Surrogate-model predictions

When hexagonal CdS (0001)B covered by cubic Ge (111) is calculated with ML-estimated r2SCAN+rVV10, the interfacial work of separation is 1.36 J/m^2.
When Ir(001) on AlN(11−20) (wurtzite structure) is calculated with ML-estimated r2SCAN+rVV10 (remark: this method failed its lab check), the interfacial work of separation is 3.13 J/m^2.
When Pm-3m Ni3Si(110) on Pm-3m MgAu(111) is calculated with ML-estimated r2SCAN+rVV10, the interfacial work of separation is 2.92 J/m^2.
When P63/mmc Zn(0001) on R-3m CaCN2(11-20) is calculated with ML-estimated r2SCAN+rVV10 (remark: this method failed a lab check: work of separation), the interfacial work of separation is 0.61 J/m^2.
We ran ML-estimated r2SCAN+rVV10 on orthorhombic Ag₂GeS₃ (100) covered by cubic MgAg (110) (remark: this method failed a lab check: work of separation) and found that its interfacial work of separation is 1.02 J/m^2.
We ran ML-estimated r2SCAN+rVV10 on trigonal MgI₂ (0001) covered by cubic PrCd (111) (remark: this method failed a lab check: work of separation) and found that its interfacial work of separation is 0.39 J/m^2.
We ran ML-estimated r2SCAN+rVV10 on cubic TaRuSb (110) covered by tetragonal Ca₄As₂O (001) and found that its interfacial work of separation is 1.24 J/m^2.
When rhombohedral KNO₃ (11-20) covered by orthorhombic Ag₃Sn (100) is calculated with ML-estimated r2SCAN+rVV10 (remark: this method failed a lab check: work of separation), the interfacial work of separation is 0.39 J/m^2.
We ran ML-estimated r2SCAN+rVV10 on Pa-3 PtAs2(110) on Fm-3m MgO(100) and found that its interfacial work of separation is 0.48 J/m^2.
We ran ML-estimated r2SCAN+rVV10 on cubic BeTe (100) covered by cubic NaCl (100) and found that its interfacial work of separation is 0.52 J/m^2.
When orthorhombic SiSe₂ (110) covered by W (100) [Pm-3n] is calculated with ML-estimated r2SCAN+rVV10 (remark: this method failed a lab check: work of separation), the interfacial work of separation is 1.9 J/m^2.
When tetragonal PbClF (001) covered by orthorhombic CsPbBr₃ (010) is calculated with ML-estimated r2SCAN+rVV10, the interfacial work of separation is 0.32 J/m^2.
When cubic ZnAl₂S₄ (100) covered by tetragonal Ba₂ZrS₄ (001) is calculated with ML-estimated r2SCAN+rVV10, the interfacial work of separation is 0.64 J/m^2.
We ran ML-estimated r2SCAN+rVV10 on I4/mmm Pt2Si(101) on R-3 CrI3(0001) (remark: this method failed a lab check: work of separation) and found that its interfacial work of separation is 0.89 J/m^2.
When R-3c Ni3C(10-14) on F-43m CuBr(110) is calculated with ML-estimated r2SCAN+rVV10 (remark: this method failed a lab check: work of separation), the interfacial work of separation is 1.62 J/m^2.
When cubic Pb (110) covered by cubic Pt (110) is calculated with ML-estimated r2SCAN+rVV10, the interfacial work of separation is 2.94 J/m^2.